# A fitted model's guesses

| Crystal | Space group | System | Functional | Remark | Result |
|---|---|---|---|---|---|
| interface of In<sub>0.25</sub>Ga<sub>0.75</sub>As<sub>0.3125</sub>Sb<sub>0.6875</sub> with indium arsenide on a (001) In<sub>0.25</sub>Al<sub>0.75</sub>As substrate | - | - | ML-HSE06 with spin–orbit coupling | this method failed a lab check | electron barrier from the first layer into the second -0.69 eV |
| bcc magnesium | - | isolated Al impurity | ML-r2SCAN | - | heat of solution from its element 0.04 eV |
| ZnSnAsP | I2<sub>1</sub>2<sub>1</sub>2<sub>1</sub> | calculated at 300 K | ML-r2SCAN | - | isotopically pure lattice thermal conductivity 24.2 W/(m K) |
| PdGeS<sub>3</sub> | C2/m | V<sub>S</sub> defect | ML-HSE06 | further charges may be stable | transition level above valence band (0/-1) 1.84 eV |
| P42/mnm IrO2(110) on Fm-3m LiCl(100) | - | - | ML-r²SCAN+rVV10 | this method failed a lab check | work of separation 0.99 J/m² |
| TaVSiS<sub>5</sub> | P-1 | - | ML-r2SCAN | - | formation energy -1.03 eV per atom |
| Na7NbP4 | Pmn21 | O on P's site | ML-r²SCAN+rVV10 with HSE06 band edges | further charges may be stable | transition level above valence band (+1/0) 1.49 eV |
| Zr3TaC4 | Cmmm | (100) surface | ML-BEEF-vdW, on RPBE's structures | - | adsorption energy of Cl by BEEF-vdW -1.27 eV |
| hexagonal indium nitride (11-20) on top of orthorhombic yttrium chromite (001) | - | - | ML-r²SCAN+rVV10 with HSE06 band edges | - | valence offset (film less substrate) 0.79 eV |
| Na<sub>2</sub>Ta<sub>3</sub>RuO<sub>11</sub> (sodium tantalum ruthenium oxide) | P2<sub>1</sub>/c | - | ML-r2SCAN | - | static dielectric constant 64.5 |
| C14H24Cl12MnN8Ce6 | Fm-3m | - | ML-r²SCAN+rVV10 | - | shear modulus 12.9 GPa |
| Ba4SeSF4 | Fddd | - | ML-HSE06 | - | predicted band gap 3.61 eV |
| a-Hf<sub>0.61</sub>Sc<sub>0.39</sub>O<sub>x</sub> | - | - | ML-r2SCAN | a learned potential made the glass | static dielectric constant 19.9 |
| Ta<sub>5</sub>B<sub>6</sub>N<sub>3</sub> | R-3m | - | ML-r2SCAN | - | formation energy -0.91 eV per atom |
| Rb<sub>2</sub>PtSe<sub>2</sub> (rubidium platinum selenide) | Immm | - | ML-r²SCAN and r²SCAN+rVV10 | - | static dielectric constant 8.4 |
| cubic cadmium selenide (110) covered by tetragonal bismuth oxyselenide (103), fit 3 | - | - | ML-r²SCAN+rVV10 | this method failed a lab check | work of separation 0.57 J/m² |